Surrogate-model predictions

crystal & functional & remark & work of separation [J m⁻²] \\
\hline
WSi$_{2}$ (101) covered by Ni$_{3}$C (01-12) & estimated r2SCAN+rVV10 & - & 4.32 \\
cubic CdS (110) covered by TaAs (001) & estimated r2SCAN+rVV10 & this method failed a lab check: work of separation & 1.93 \\
MgAl$_{2}$Se$_{4}$ (0001) covered by AlB2-type YSi$_{2}$ (10-10) & estimated r2SCAN+rVV10 & this method failed a lab check: work of separation & 0.27 \\
Pm-3m LuMg(100) on P-3m1 SrZn2As2(10-11) & estimated r2SCAN+rVV10 & this method failed a lab check: work of separation & 1.94 \\